# ML estimates (not first-principles results)

Crystal; Functional; Remark; Volumetric mass density [g/cm³]
amorphous silicon zirconium aluminum boron oxynitride (Si0.71Zr0.17Al0.08B0.04O0.99N0.633); ML-r²SCAN+rVV10; a learned potential made the glass; 3.17
amorphous hafnium scandium silicon oxynitride (Hf0.82Sc0.12Si0.06O0.776N0.776); ML-r²SCAN+rVV10; a learned potential made the glass; 9.07
amorphous Al78Zn17As5 oxide; ML-r²SCAN+rVV10; a learned potential made the glass; 3.58
a-Te0.71As0.16Ge0.13; ML-r²SCAN+rVV10; a learned potential made the glass; 5.41
amorphous In54Si27Ga19 oxide; ML-r²SCAN+rVV10; a learned potential made the glass; 5.34
a-W0.3Ni0.28P0.24B0.18; ML-r²SCAN; a learned potential made the glass; 10.95
amorphous As39Ge11Se44Te6; ML-r²SCAN+rVV10; a learned potential made the glass; 4.50
Zn0.82Ge0.14Sb0.04 metallic glass; ML-r²SCAN+rVV10; a learned potential made the glass; 6.43
a-Se0.85Sb0.09Ta0.06; ML-r²SCAN+rVV10; a learned potential made the glass; 4.68
Ni0.77Al0.23 metallic glass; ML-r²SCAN; a learned potential made the glass; 7.59
a-P0.75La0.25O2.25; ML-r²SCAN+rVV10; a learned potential made the glass; 3.51
a-Sn0.47Zr0.34Ta0.19O2.1; ML-r²SCAN+rVV10; a learned potential made the glass; 6.51